Rough figures, taken from calculations and perturbed at random

With approximate HSE06, we obtain for a vacancy on the C site in 4H-SiC [P63mc] a ε(+1/0) referenced to the valence band edge of 2.17 eV.